Values estimated by a neural network for materials that may not exist (not calculations).

Within ML-DFT (r2SCAN), Fe2CrNb3 (No. 65) is found to have a hydrostatic bulk modulus of 183 GPa.